Values estimated by a neural network for known or invented materials:

Calculations on the (101) surface of CuInSiS4 [I-4] with ML-DFT (r2SCAN) yield an energy of occupied surface states above the valence band maximum of 0.314 eV.

With ML-r²SCAN+rVV10, we obtain for a (01-2)-oriented surface of Ac20H24N2O14K2 [P-1] an energy of occupied surface states above the valence band maximum of 0.169 eV.

Calculations on a (0001)-oriented surface of MgCa2H6 [P-3m1] with ML-DFT (r2SCAN) yield an energy of occupied surface states above the valence band maximum of 0.123 eV.

Calculations on the (210) surface of S2VO5 [I4/m] with ML-DFT (r2SCAN) yield an energy of occupied surface states above the valence band maximum of 0.281 eV.

Calculations on a (102)-oriented surface of barium metatantalate [I-42m] with ML-DFT (r2SCAN) yield an energy of occupied surface states above the valence band maximum of 0.356 eV.

With ML-DFT (r2SCAN), we obtain for a (001)-oriented surface of cadmium aluminate [P2_1/c] an energy of occupied surface states above the valence band maximum of 0.94 eV.

Calculations on a (110)-oriented surface of Ga2TeSe2 [I4_1md] with ML-DFT (r2SCAN) yield an energy of occupied surface states above the valence band maximum of 0.140 eV.

With ML-DFT (r2SCAN), we obtain for a (001)-oriented surface of Y2O4 [C2/m] an energy of occupied surface states above the valence band maximum of 0.326 eV.